A fitted model's guesses for materials that may not exist.

At the ML-DFT-r2SCAN level, hexagonal SrGa$_2$O$_4$ (space group P6$_3$, #173) shows a lattice contribution to the thermal conductivity at 300 K (directional average, single isotope per element, r2SCAN + BTE) of 1.13 W/mK.